| Compound | Space group | Method | Net moment [μB per atom] |
|---|---|---|---|
| SbCu3Ni4O12 | Im-3 | ML-r2SCAN | 0.209 |
| Ag3NiCo3O8 | C2/m | ML-r2SCAN+U | 0.000 |
| Sb4Ba3As4 | Immm | ML-r2SCAN | 0.000 |
| Gd2AcI2 | P-3m1 | ML-r2SCAN+rVV10 | 0.001 |